Surrogate-model predictions

1. film of R-3m B13C2(01-12) on I-4 CZTS(001): ML-estimated r2SCAN+rVV10 (remark: this method failed a lab check: work of separation) work of interfacial separation 2.8 J m⁻²
2. film of R-3m Ti5Al2C3(0001) on P-3m1 CaMg2Bi2(0001): ML-estimated r2SCAN+rVV10 (remark: this method failed a lab check: work of separation) work of interfacial separation 2.2 J m⁻²
3. film of R-3m LiPb(10-11) on Fd-3m LaNi2(110): ML-estimated r2SCAN+rVV10 work of interfacial separation 1.8 J m⁻²
4. film of Fm-3m hafnium nitride (100) on P-3m1 titanium diselenide (0001): ML-estimated r2SCAN+rVV10 work of interfacial separation 2 J m⁻²
5. film of Pm-3n trichromium silicide (100) on Pm-3m LaCd(100): ML-estimated r2SCAN+rVV10 work of interfacial separation 3.1 J m⁻²
6. film of P63/mmc titanium aluminum carbide 312 (0001) on I4/mmm Gd2BiO2(001): ML-estimated r2SCAN+rVV10 work of interfacial separation 3.5 J m⁻²
7. film of Fd-3m LaRh2(111) on Fm-3m palladium(110): ML-estimated r2SCAN+rVV10 work of interfacial separation 3.9 J m⁻²
8. interface between silver(001) and baddeleyite-structured zirconia(001): ML-estimated r2SCAN+rVV10 (remark: this method failed a lab check: a work of adhesion's change between two substrates) work of separation (WoS) 0.8 J m⁻²
9. F-43m YPtSb(100) on P-4m2 InGaSb2(100) [zincblende (110)]: ML-estimated r2SCAN+rVV10 work of interfacial separation 1.2 J m⁻²
10. film of P42/mnm iridium oxide (100) on P6/mmm niobium diboride (10-11): ML-estimated r2SCAN+rVV10 work of interfacial separation 3.7 J m⁻²
11. film of Pm-3m VIr3(100) on P-3m1 Sm2O2Se(01-11): ML-estimated r2SCAN+rVV10 (remark: this method failed a lab check: work of separation) work of interfacial separation 2.4 J m⁻²
12. film of Fm-3m lead(100) on Fm-3m sodium telluride (111): ML-estimated r2SCAN+rVV10 (remark: this method failed a lab check: work of separation) work of interfacial separation 0.3 J m⁻²